## amorphous BN0.78O0.33 on top of GaN
ML-r²SCAN with hybrid band edges results
remark: a learned potential made the glass; this method failed a lab check
CBO (barrier for electrons): 3.5 eV

## amorphous Nb0.8Hf0.2O2.4 on top of 4H-SiC
ML-r²SCAN with hybrid band edges results
remark: a learned potential made the glass; this method failed a lab check
CBO (barrier for electrons): -0.1 eV

## amorphous Ti0.6Ta0.4O2.2 on top of GaN
ML-r²SCAN with hybrid band edges results
remark: a learned potential made the glass; this method failed a lab check
CBO (barrier for electrons): 0.9 eV

## amorphous ZrMgO3 on GaN
ML-r²SCAN with hybrid band edges results
remark: a learned potential made the glass; this method failed a lab check
CBO (barrier for electrons): 1.5 eV

## amorphous In0.7B0.3O1.09N0.27 on Si
ML-r²SCAN with hybrid band edges results
remark: a learned potential made the glass; this method failed a lab check
CBO (barrier for electrons): -0.8 eV

## amorphous Pr0.6Hf0.4O1.7 on top of GaN
ML-r²SCAN with hybrid band edges results
remark: a learned potential made the glass; this method failed a lab check; 4f levels left out
CBO (barrier for electrons): 1.7 eV

## amorphous Sn0.9Sr0.1O1.9 on monolayer WS2
ML-r²SCAN with hybrid band edges results
remark: a learned potential made the glass; this method failed a lab check
CBO (barrier for electrons): -1.4 eV

## amorphous Hf0.8Si0.2O2 on InGaAs2
ML-r²SCAN with hybrid band edges results
remark: a learned potential made the glass; this method failed a lab check
CBO (barrier for electrons): 3.2 eV

## amorphous La0.8Ti0.2O1.6 on top of 4H-SiC
ML-r²SCAN with hybrid band edges results
remark: a learned potential made the glass; this method failed a lab check
CBO (barrier for electrons): 0.3 eV

## amorphous Sc0.6La0.4O1.5 on top of GaN
ML-r²SCAN with hybrid band edges results
remark: a learned potential made the glass; this method failed a lab check
CBO (barrier for electrons): 1.7 eV

## amorphous Al0.6Y0.4O1.29N0.14 on top of Si
ML-r²SCAN with hybrid band edges results
remark: a learned potential made the glass; this method failed a lab check
CBO (barrier for electrons): 1.6 eV

## amorphous Al0.7Ta0.3O1.54N0.17 on top of single-layer WSe2
ML-r²SCAN with hybrid band edges results
remark: a learned potential made the glass; this method failed a lab check
CBO (barrier for electrons): 0.9 eV

## amorphous Ti0.6Y0.4O1.8 on top of Ge
ML-r²SCAN with hybrid band edges results
remark: a learned potential made the glass; this method failed a lab check
CBO (barrier for electrons): 1.7 eV

## amorphous Zr0.1Ge0.9O2 on top of GaN
ML-r²SCAN with hybrid band edges results
remark: a learned potential made the glass; this method failed a lab check
CBO (barrier for electrons): 1.1 eV

## amorphous P0.5Si0.5O1.64N0.41 on top of Ge
ML-r²SCAN with hybrid band edges results
remark: a learned potential made the glass; this method failed a lab check
CBO (barrier for electrons): 4.3 eV

## amorphous Lu0.7Si0.3O1.65 on top of Ge
ML-r²SCAN with hybrid band edges results
remark: a learned potential made the glass; this method failed a lab check
CBO (barrier for electrons): 3.2 eV

## amorphous Si0.8La0.2O1.63N0.18 on top of Si
ML-r²SCAN with hybrid band edges results
remark: a learned potential made the glass; this method failed a lab check
CBO (barrier for electrons): 2.5 eV

## amorphous Mg0.6Ti0.4O1.4 on top of 4H-SiC
ML-r²SCAN with hybrid band edges results
remark: a learned potential made the glass; this method failed a lab check
CBO (barrier for electrons): 0.0 eV

## amorphous Nb2O5 on top of InP
ML-r²SCAN with hybrid band edges results
remark: a learned potential made the glass; this method failed a lab check
CBO (barrier for electrons): 1.2 eV

## amorphous Hf0.6Ba0.4O1.6 on monolayer MoSe2
ML-r²SCAN with hybrid band edges results
remark: a learned potential made the glass; this method failed a lab check
CBO (barrier for electrons): 3.0 eV

## amorphous Pr0.9Sc0.1O1.5 on top of GaN
ML-r²SCAN with hybrid band edges results
remark: a learned potential made the glass; this method failed a lab check; 4f levels left out
CBO (barrier for electrons): 1.5 eV

## amorphous Hf0.6B0.4O1.8 on top of GaN
ML-r²SCAN with hybrid band edges results
remark: a learned potential made the glass; this method failed a lab check
CBO (barrier for electrons): 2.6 eV

## amorphous SrZrO3 on top of single-layer WS2
ML-r²SCAN with hybrid band edges results
remark: a learned potential made the glass; this method failed a lab check
CBO (barrier for electrons): 3.2 eV

## amorphous HfZnO3 on top of GaAs
ML-r²SCAN with hybrid band edges results
remark: a learned potential made the glass; this method failed a lab check
CBO (barrier for electrons): 1.2 eV

## amorphous Ge0.9Tb0.1O1.42N0.35 on top of GaN
ML-r²SCAN with hybrid band edges results
remark: a learned potential made the glass; this method failed a lab check; 4f levels left out
CBO (barrier for electrons): 0.8 eV

## amorphous CaHfO3 on top of InGaAs2
ML-r²SCAN with hybrid band edges results
remark: a learned potential made the glass; this method failed a lab check
CBO (barrier for electrons): 2.9 eV

## amorphous BGaO3 on top of GaAs
ML-r²SCAN with hybrid band edges results
remark: a learned potential made the glass; this method failed a lab check
CBO (barrier for electrons): 1.4 eV

## amorphous Ti0.4Zr0.6O2 on top of single-layer WSe2
ML-r²SCAN with hybrid band edges results
remark: a learned potential made the glass; this method failed a lab check
CBO (barrier for electrons): 0.4 eV

## amorphous Hf0.7Al0.3O1.85 on top of Ge7Sn
ML-r²SCAN with hybrid band edges results
remark: a learned potential made the glass; this method failed a lab check
CBO (barrier for electrons): 3.2 eV

## amorphous AlPO4 on top of single-layer MoTe2
ML-r²SCAN with hybrid band edges results
remark: a learned potential made the glass; this method failed a lab check
CBO (barrier for electrons): 2.1 eV

## amorphous Nd0.9Mg0.1O1.45 on top of 4H-SiC
ML-r²SCAN with hybrid band edges results
remark: a learned potential made the glass; this method failed a lab check; 4f levels left out
CBO (barrier for electrons): -0.2 eV

## amorphous Si0.8Tm0.2O1.9 on top of 3C-SiC
ML-r²SCAN with hybrid band edges results
remark: a learned potential made the glass; this method failed a lab check; 4f levels left out
CBO (barrier for electrons): 3.4 eV